compound, symmetry, system, theory, remark, ionisation energy [eV]
Gd₆WO₁₂(011̄2) surface, "R3̄, #148", -, ML-r2SCAN, -, 5.01
samarium trihydride(010) surface, "Pnma, #62", -, ML-r2SCAN, 4f levels left out, 4.76
LiLaS₂(001) surface, "P2₁/c, #14", -, ML-r2SCAN, -, 5.58
Ba₉Bi₂S₆(112) surface, "P2₁/c, #14", -, ML-r2SCAN+rVV10, -, 2.82
CaAsPO₆(112̄0) surface, "P6̄c2, #188", -, ML-r2SCAN, -, 7.66
Hf3Ti4GeO16, P-3m1, (0001) surface, ML-r2SCAN+rVV10, -, 8.27
W₂Se₃S(101̄7) surface, "R3m, #160", -, ML-r2SCAN, -, 5.10
Sc3Zn6Ga3Se10O5, P63/mmc, (10-10) surface, ML-r2SCAN, -, 5.59
Li₂Ge₃O₇(001) surface, "Pbcm, #57", -, ML-r2SCAN, -, 7.08
Ag2GaSbSe4, I-4, (101) surface, ML-r2SCAN, -, 5.39
Ca2BeAs2, I4/mmm, (112) surface, ML-r2SCAN, -, 3.96
Ba₅Nb₄O₁₅(0001) surface, "P3̄m1, #164", -, ML-r2SCAN+rVV10, -, 5.18